Estimates, from a fitted model

# ML-estimated bandgap [eV]
Ba0.99Sr0.01TiS3 = 0.30
Cu2KI3 = 3.5
LiSb3PbO6 = 2.8
BiCo2KO5 = 1.1
LaOCl0.3Br0.7 = 5.4
Na5Gd(WO4)4 = 4.1
Mo2CsO6 = 2.2
Nb3RbSe2O12 = 3.5
TiY3O6 = 2.0
Ag3Sb0.04As0.96S3 = 2.1
KSe4In2Cu = 1.4
BeSiP2 = 2.0
Ba0.85Ca0.15O = 4.2
CaMn2P0.95C0.05N = 0.61
cubic ZnSc2S2.55Se1.45 (space group Fd-3m, #227) = 1.8
TiLi2Ge2O7 = 4.3
KGeAs = 0.9
Na6Mn3In2Si3P10 = 1.5
TmP0.06V0.94O4 = 3.7
Cd1.4Zn0.6Os2O7 = 0.21
In2Li2SiO6 = 4.6
Si3H9N0.97O0.03 = 5.7
rhombohedral CsGdS0.1Se1.9 (space group R-3m, #166) = 3.0
K2VAgSe0.8S3.2 = 1.8